# Predictions of a model fitted to DFT for real and hypothetical materials (not first-principles results)

MgZnS2 (P-4m2) was studied in ML-HSE06, where its reflectance below the gap equals 0.127.
orthorhombic Bi2AlNaCs2 (Ibam) was studied in ML-r²SCAN, where its reflectance below the gap equals 0.221.
orthorhombic PdCaO3 (Pnma) was studied in ML-r²SCAN, where its reflectance below the gap equals 0.335.
tetragonal Ti2Ca2SrH14 (I4/mmm) was studied in ML-r²SCAN, where its reflectance below the gap equals 0.147.
Within ML-HSE06, orthorhombic Co2CrLi6Ge12 (P21212) is found to have a reflectance below the gap of 0.386.
Within ML-r²SCAN+U and HSE06, CaMgCuNiF7 (P-1) is found to have a reflectance below the gap of 0.0403.
TaWO4 (I41md) was studied in ML-r²SCAN+U and HSE06, where its reflectance below the gap equals 0.226.
monoclinic Sn2SiF8 (C2/m) was studied in ML-r²SCAN and r²SCAN+rVV10, where its reflectance below the gap equals 0.0581.
Within ML-HSE06, rhombohedral ordered Cs0.5K0.5ClO4 (R-3m) is found to have a reflectance below the gap of 0.0348.
tetragonal Pt2OS (P-4m2) was studied in ML-r²SCAN, where its reflectance below the gap equals 0.304.
tetragonal Na6Si4Sb4Mo3H38 (P-4n2) was studied in ML-HSE06, where its reflectance below the gap equals 0.111.
Within ML-HSE06, orthorhombic MoO7I2 (Cmc21) is found to have a reflectance below the gap of 0.127.
rhombohedral SnCrTiP3O12 (R3c) was studied in ML-HSE06, where its reflectance below the gap equals 0.081.
Bi3O3(TaO4) (R3m) was studied in ML-r²SCAN, where its reflectance below the gap equals 0.170.
tetragonal CrTb2O6 (I-42m) was studied in ML-HSE06, where its reflectance below the gap equals 0.109.
Within ML-r²SCAN+U+rVV10 and HSE06, monoclinic Cu2CaF6 (C2) is found to have a reflectance below the gap of 0.0397.
Within ML-HSE06, tetragonal Nb2SrNa2O7 (I4/mmm) is found to have a reflectance below the gap of 0.113.
Within ML-HSE06, tetragonal cesium hexafluoroscandate (P4/mnc) is found to have a reflectance below the gap of 0.0348.
monoclinic AlMg2SbS6 (P21/c) was studied in ML-HSE06, where its reflectance below the gap equals 0.179.
Within ML-r²SCAN+U, orthorhombic Pt2CuMgO6 (Cmmm) is found to have a reflectance below the gap of 0.210.
hexagonal AlBeDy3S7 (P63) was studied in ML-r²SCAN and HSE06, where its reflectance below the gap equals 0.177.
rhombohedral LaCaNS (R3m) was studied in ML-HSE06, where its reflectance below the gap equals 0.171.
Within ML-HSE06, rhombohedral NbMg2BiO6 (R3) is found to have a reflectance below the gap of 0.128.
Within ML-r²SCAN, monoclinic H30C35N2O5 (P21) is found to have a reflectance below the gap of 0.069.
Within ML-HSE06, orthorhombic NiCu2O3 (Pmmn) is found to have a reflectance below the gap of 0.162.
Sr2VO4 (P21/c) was studied in ML-r²SCAN+U and HSE06, where its reflectance below the gap equals 0.093.
Within ML-r²SCAN, monoclinic HfBa2OF6 (Cc) is found to have a reflectance below the gap of 0.0554.
triclinic IrSrF6 (P-1) was studied in ML-HSE06, where its reflectance below the gap equals 0.0561.
Within ML-r²SCAN and r²SCAN+rVV10, Ga8Te3Se8S (I41md) is found to have a reflectance below the gap of 0.187.
triclinic Cd7Zn3SiSe12 (P1) was studied in ML-r²SCAN and r²SCAN+rVV10, where its reflectance below the gap equals 0.190.
Within ML-r²SCAN+U and HSE06, rhombohedral SbCrF6 (R-3) is found to have a reflectance below the gap of 0.0603.
Within ML-r²SCAN, monoclinic SmCa2B2H3F16 (P21/m) is found to have a reflectance below the gap of 0.0318.